| compound | space group | case | method | remark | result |
|---|---|---|---|---|---|
| amorphous Al83Zr17 oxynitride with 50% N | - | - | ML-r²SCAN+rVV10 | a learned potential made the glass | Young's modulus 182 GPa |
| SrZr0.5Hf0.5O3/CaZrO3 on Ba0.5Pb0.5SnO3(001) | - | - | an ML model of a dielectric-dependent hybrid with spin–orbit coupling | this method failed a lab check | hole barrier from the first layer into the second -0.08 eV |
| Ir3P | No. 53 | - | ML-r²SCAN, quasi-harmonic to first order | - | mean linear thermal expansion at 300 K by r2SCAN 6.9 10⁻⁶/K |
| a-Mg2P2O7–GaAs interface | - | - | ML-r²SCAN with hybrid band edges | a learned potential made the glass; this method failed a lab check | electron barrier 3.56 eV |
| Sr4B6O12Te(1 1 0) slab | No. 217 | from the bulk band edges | ML-HSE06 | - | ionization energy 5.97 eV |
| a-B0.6Ga0.4O1.5–1L WS2 interface | - | - | ML-r²SCAN with hybrid band edges | a learned potential made the glass; this method failed a lab check | electron barrier 1.23 eV |
| AuGe2 | No. 225 | - | ML-r2SCAN | - | shear modulus 9.0 GPa |
| a-Ga6Ge12Si34Te41Se7 (at.%) | - | - | ML-HSE06 | a learned potential made the glass | estimated gap without tail states 1.67 eV |
| MgSc3Ta2C4 | No. 156 | - | ML-r2SCAN | - | phonon-limited resistivity at 300 K 32.9 μΩ cm |
| amorphous Co65Ca35 oxynitride with 36% N | - | - | ML-r²SCAN+rVV10 | a learned potential made the glass | formation energy -1.40 eV/atom |
| CuBr | F-43m | (110) surface, from the bulk band edges | ML-HSE06 | - | ionization energy 5.98 eV |
| Ba4CeS6 | R-3c | at 300 K | ML-r²SCAN+rVV10 | - | isotopically pure lattice thermal conductivity 1.71 W/(m K) |
| AgBS2 | No. 122 | Ag vacancy (V(Ag)), in the growth environment that most promotes this defect | ML-r²SCAN+rVV10 with HSE06 band edges | further charges may be stable | formation energy with Fermi level in mid gap -0.45 eV |
| amorphous Mo91Si9 oxide | - | - | ML-r2SCAN | a learned potential made the glass | static dielectric constant 12.2 |
| amorphous As51Al49 oxynitride with 9% N | - | - | ML-r2SCAN | a learned potential made the glass | formation energy -2.36 eV/atom |
| CaHfO3–Ba0.5Pb0.5Hf0.25Sn0.75O3 heterointerface (substrate: SrTiO3(001)) | - | - | an ML model of a dielectric-dependent hybrid with spin–orbit coupling | this method failed a lab check | hole barrier from the first layer into the second -0.50 eV |
| Rb3Cd4F12 | Im-3m | (111) surface | ML-r2SCAN | - | surface energy 0.44 J/m² |
| Sc3Ru | P63/mmc | (10-13) surface | ML-r2SCAN | - | work function 3.21 eV |
| InAlAs (In content 25%)–Al0.1875Ga0.8125P0.875Sb0.125 heterointerface (substrate: Al0.8125Ga0.1875P(001)) | - | - | ML-HSE06 with spin–orbit coupling | this method failed a lab check | electron barrier from the first layer into the second 0.33 eV |
| 1L SnS2/TaC(100) interface | - | - | ML-r²SCAN+rVV10 with HSE06 band edges | this method failed a lab check | electron barrier 0.14 eV |
| Hf3Si2(100) deposited on SrGeTeO6(0001) | - | - | ML-r²SCAN+rVV10 with HSE06 band edges | this method failed a lab check | electron barrier 0.36 eV |
| HgMgSe (Hg content 18.75%)–In0.625Al0.375As0.875Sb0.125 heterointerface (substrate: GaAs0.375Sb0.625(001)) | - | - | ML-HSE06 with spin–orbit coupling | this method failed a lab check | electron barrier from the first layer into the second -0.16 eV |
| Mg8Ni2Sb9As3Rh12 | No. 123 | - | ML-r2SCAN | - | shear modulus 46.3 GPa |
| 1L MoSe2/IrTe2 interface | - | - | ML-r²SCAN+rVV10 with HSE06 band edges | this method failed a lab check | electron barrier 0.98 eV |